Estimated by a model fitted to DFT

hexagonal BN(0001) on a GaP(111)B substrate | ML-r2SCAN+rVV10 | separation work 0.35 J/m^2
Tl(0001) bonded to VN(001) (rock salt type) | ML-r2SCAN+rVV10 (remark: this method has passed no lab check, and failed one on pairs that react) | ideal work of separation (W_sep) 0.89 J/m^2
TaAs(101) on a ThSe₂(100) substrate | ML-r2SCAN+rVV10 (remark: this method failed a lab check: work of separation) | separation work 1.5 J/m^2
CoAl(110) bonded to Nb₂C(0001) (anti-CdI2 type) | ML-r2SCAN+rVV10 (remark: this method has passed no lab check, and failed one on pairs that react) | ideal work of separation (W_sep) 4.81 J/m^2
Fe₃Si(110) on a SnO₂(100) substrate | ML-r2SCAN+rVV10 (remark: this method failed a lab check: work of separation) | separation work 2.85 J/m^2
BaCu₄S₃(010) on an YSF(0001) substrate | ML-r2SCAN+rVV10 | separation work 0.84 J/m^2
Tc(0001) on a PtS(101) substrate | ML-r2SCAN+rVV10 (remark: this method failed a lab check: work of separation) | separation work 2.87 J/m^2
PdCoO₂(01-15) on a TiS₃(001) substrate | ML-r2SCAN+rVV10 (remark: this method failed a lab check: work of separation) | separation work 1.21 J/m^2
TiC(100) on a VTc(111) substrate | ML-r2SCAN+rVV10 | separation work 3.27 J/m^2
TmAu(110) on a Na₂HgO₂(001) substrate | ML-r2SCAN+rVV10 (remark: this method failed a lab check: work of separation) | separation work 1.26 J/m^2
Fm-3m Th(100) on C2/m Al2O3(100) | ML-r2SCAN+rVV10 (remark: this method failed a lab check: work of separation) | separation work 0.68 J/m^2
Ga(010) on VSi2(0001) (C40 structure) | ML-r2SCAN+rVV10 (remark: this method has passed no lab check, and failed one on pairs that react) | ideal work of separation (W_sep) 2.27 J/m^2
CuInSe₂(110) on an AlInAs₂(100) [zincblende (110)] substrate | ML-r2SCAN+rVV10 | separation work 1.44 J/m^2
Im-3m Ta(100) on Fddd Sc2S3(001) | ML-r2SCAN+rVV10 (remark: this method failed a lab check: work of separation) | separation work 1.81 J/m^2
Au(100) on a FeB(210) substrate | ML-r2SCAN+rVV10 | separation work 2.57 J/m^2
Au(001) bonded to LaScO₃(010) (orthorhombic perovskite type) | ML-r2SCAN+rVV10 (remark: this method failed a lab check: a work of adhesion's change between two substrates) | ideal work of separation (W_sep) 1.23 J/m^2